Surrogate-model predictions

ML-predicted r2SCAN+rVV10 run on Im-3m Na(111) on P4/mbm Ta3B2(100) finished: work of separation = 1.55 J/m²
ML-predicted r2SCAN+rVV10 run on Y(0001) on V-ended V3Si(001) (A15 structure) (remark: this method has passed no lab check, and failed one on pairs that react) finished: work of separation = 3.06 J/m²
ML-predicted r2SCAN+rVV10 run on tetragonal SrGa4(112)/titanium dioxide (110) [P4_2/mnm] junction (remark: this method failed a lab check: work of separation) finished: work of separation = 1.03 J/m²
ML-predicted r2SCAN+rVV10 run on cubic lanthanum monosulfide (100)/cubic TiIr3(100) junction finished: work of separation = 2.78 J/m²
ML-predicted r2SCAN+rVV10 run on cubic LaMg(111)/cubic ZrIr3(100) junction finished: work of separation = 3.98 J/m²
ML-predicted r2SCAN+rVV10 run on Fd-3m LuIr2(111) on I4/mmm Pt2Si(101) finished: work of separation = 3.51 J/m²
ML-predicted r2SCAN+rVV10 run on orthorhombic dinickel germanide (100)/fcc copper(100) junction finished: work of separation = 2.82 J/m²
ML-predicted r2SCAN+rVV10 run on interface between iridium(111) and niobium monoxide (110) (remark: this method has passed no lab check, and failed one on pairs that react) finished: work of separation = 3.74 J/m²
ML-predicted r2SCAN+rVV10 run on P4/mmm NbIr(110) on P63/mmc Ti(10-11) finished: work of separation = 5.38 J/m²
ML-predicted r2SCAN+rVV10 run on fluorite calcium fluoride (110)/cubic sodium fluoride (100) junction finished: work of separation = 0.55 J/m²
ML-predicted r2SCAN+rVV10 run on C15 ScNi2(111)/tetragonal barium orthostannate (001) junction (remark: this method failed a lab check: work of separation) finished: work of separation = 1.79 J/m²
ML-predicted r2SCAN+rVV10 run on fcc platinum(110)/hexagonal potassium phosphide (0001) junction (remark: this method failed a lab check: work of separation) finished: work of separation = 1.63 J/m²
ML-predicted r2SCAN+rVV10 run on interface between ruthenium(0001) and lead fluoride (110) (remark: this method failed a lab check: a work of adhesion's change between two substrates) finished: work of separation = 0.93 J/m²
ML-predicted r2SCAN+rVV10 run on I4/mmm TiAl3(112) on P-421c Pd4S(001) finished: work of separation = 4.24 J/m²
ML-predicted r2SCAN+rVV10 run on fcc copper(100)/tetragonal CoPt(001) junction finished: work of separation = 3.58 J/m²
ML-predicted r2SCAN+rVV10 run on cubic scandium arsenide (100)/cubic zirconium dodecaboride (111) junction finished: work of separation = 2.18 J/m²
ML-predicted r2SCAN+rVV10 run on cubic TiRu(100)/cubic yttrium dihydride (111) junction finished: work of separation = 3.12 J/m²
ML-predicted r2SCAN+rVV10 run on interface between copper(111) and niobium nitride (001) (remark: this method has passed no lab check, and failed one on pairs that react) finished: work of separation = 2.11 J/m²
ML-predicted r2SCAN+rVV10 run on fcc aluminum(111)/bcc vanadium(110) junction finished: work of separation = 4.2 J/m²
ML-predicted r2SCAN+rVV10 run on Fd-3m ScNi2(111) on Pm-3m CuAu3(100) finished: work of separation = 3.72 J/m²
ML-predicted r2SCAN+rVV10 run on cubic yttrium hexaboride (110)/L12 ThRh3(110) junction finished: work of separation = 5.37 J/m²
ML-predicted r2SCAN+rVV10 run on P-6m2 LiPd(0001) on Pm-3m BaSnO3(100) (remark: this method failed a lab check: work of separation) finished: work of separation = 2.76 J/m²
ML-predicted r2SCAN+rVV10 run on rhombohedral RbLuSe2(11-20)/fluorite thorium dioxide (111) junction finished: work of separation = 0.72 J/m²
ML-predicted r2SCAN+rVV10 run on rhombohedral nickel subsulfide (01-12)/tetragonal digallium pentatelluride (121) junction (remark: this method failed a lab check: work of separation) finished: work of separation = 1.27 J/m²
ML-predicted r2SCAN+rVV10 run on bcc sodium(111)/cubic hafnium nitride (100) junction finished: work of separation = 0.64 J/m²
ML-predicted r2SCAN+rVV10 run on trigonal lanthanum oxide (01-11)/tetragonal bismuth oxytelluride (101) junction finished: work of separation = 0.8 J/m²
ML-predicted r2SCAN+rVV10 run on C49 zirconium disilicide (021)/orthorhombic Hf3AlN(001) junction finished: work of separation = 2.98 J/m²
ML-predicted r2SCAN+rVV10 run on P21/m TaS3(10-1) on P63mc InN(10-10) (remark: this method failed a lab check: work of separation) finished: work of separation = 0.56 J/m²
ML-predicted r2SCAN+rVV10 run on hexagonal niobium nitride (10-10)/hexagonal yttrium diboride (11-20) junction finished: work of separation = 2.22 J/m²
ML-predicted r2SCAN+rVV10 run on orthorhombic Ir3Si4(100)/orthorhombic scandium digermanide (001) junction finished: work of separation = 2.55 J/m²
ML-predicted r2SCAN+rVV10 run on tetragonal Sr3Ti2O7(001)/cubic potassium chloride (100) junction finished: work of separation = 0.34 J/m²
ML-predicted r2SCAN+rVV10 run on Fm-3m La(110) on Fm-3m YSe(100) finished: work of separation = 1.24 J/m²